Rough figures, taken from calculations and perturbed at random.

Going by approximate r²SCAN, the impurity energy on the In sublattice in the fourth atomic plane of In0.5Ga0.5As, referenced to the principal interfacial site for Mg in place of Al, Ga or In at the interface of In0.5Al0.5As on In0.5Ga0.5As(001) (1.44×10¹⁴ per cm²) should be 0.1 eV.
In approximate r²SCAN, the relative energy (In site in bulk-like InP vs. main interface site) associated with Ga incorporated on Al or In sites at the In0.5Al0.5As/InP(001) heterojunction interface (1.43×10¹⁴ per cm²) is 0.0 eV.
For the energy at the N site in the second atomic layer of GaN relative to the main interface site of C in place of N at the interface of Al0.25Ga0.75N on GaN(0001) (2.85×10¹⁴ per cm²), approximate r²SCAN yields 0.04 eV.
The approximate HSE prediction for the relative energy (Al site in bulk-like Al0.25Ga0.75As vs. main interface site) of B incorporated on Al or Ga sites at the Al0.25Ga0.75As/GaAs(001) heterojunction interface (1.56×10¹⁴ per cm²) is about -0.06 eV.
[approximate r²SCAN] The relative energy E_rel on an interior Ge lattice site (main interface site taken as zero) for Te replacing Ge or Si at the interface between Ge and the Si(111) substrate (1.95×10¹⁴ per cm²) is about 0.27 eV.
This section concerns Si incorporated on Ga or In sites at the In0.5Ga0.5P/GaAs(001) heterojunction interface (1.56×10¹⁴ per cm²), whose total energy with the impurity replacing Ga in the first atomic layer of In0.5Ga0.5P minus that with it at the main interface site in approximate r²SCAN is about 0.12 eV.
If approximate r²SCAN is used for carbon occupying the germanium site at the interface of GaAs grown on (001)-oriented germanium (1.55×10¹⁴ per cm²), the resulting energy with respect to the main interfacial site when replacing Ge in the first atomic layer of germanium is 0.87 eV.
When Mn incorporated on Ga or In sites at the In0.25Ga0.75N/GaN(0001) heterojunction interface (2.85×10¹⁴ per cm²) (remark: a nearly equal site gives another shift) is treated with approximate r²SCAN, the relative energy (Ga site in bulk-like In0.25Ga0.75N vs. main interface site) is about -0.1 eV.
Checked the approximate HSE total energy with the impurity replacing Si in the first atomic layer of Si0.5Ge0.5 minus that with it at the main interface site for B in place of Ge or Si at the interface of Si0.5Ge0.5 on Si(001) (1.69×10¹⁴ per cm²) (remark: the alloy is an ordered stand-in) and got about 0.0 eV.
System: Si in place of Ga at the interface of InAs on GaSb(001) (1.33×10¹⁴ per cm²); functional: approximate HSE; impurity energy on the Ga sublattice in the fourth atomic plane of GaSb, referenced to the principal interfacial site: 0.09 eV.
Method: approximate HSE; property: relative energy (Ga site in bulk-like GaN vs. main interface site); structure: Zn incorporated on Al or Ga sites at the AlN/GaN(0001) heterojunction interface (2.85×10¹⁴ per cm²); value: about 0.1 eV.
Next is thallium occupying the germanium site at the interface of GaAs grown on (110)-oriented germanium (1.46×10¹⁴ per cm²), where approximate r²SCAN puts the energy at the substitutional site in the second Ge atomic layer relative to the main interface site at 0.10 eV.
For AlAs on (001) GaAs with O substitution for As at the interface (1.56×10¹⁴ per cm²) (remark: a nearly equal site gives another shift), the relative energy ΔE (substituting for As in GaAs atomic layer 7, main interface site = 0) at the approximate r²SCAN level of theory is 0.96 eV.
Question: For In0.25Ga0.75As on (001) GaAs with N substitution for As at the interface (1.56×10¹⁴ per cm²), what is the total energy with the impurity replacing As in the first atomic layer of In0.25Ga0.75As minus that with it at the main interface site in approximate HSE? Answer: about 0.01 eV.
Here the relative energy (Si site in bulk-like Si0.5Ge0.5 vs. main interface site) for sulfur occupying Ge or Si lattice sites at the interface of Si0.5Ge0.5 on (111)-oriented silicon (1.95×10¹⁴ per cm²) (remark: the alloy is an ordered stand-in) is given by approximate r²SCAN as 0.18 eV.
Within approximate r²SCAN, the relative energy (Ge site in bulk-like Si0.75Ge0.25 vs. main interface site) for Sb in place of Ge or Si at the interface of Si0.75Ge0.25 on Si(110) (1.19×10¹⁴ per cm²) (remark: the alloy is an ordered stand-in) comes to -0.01 eV.
Next is S in place of As at the interface of Al0.25Ga0.75As on GaAs(001) (1.56×10¹⁴ per cm²), where approximate HSE puts the relative energy (As site in bulk-like GaAs vs. main interface site) at about 0.06 eV.
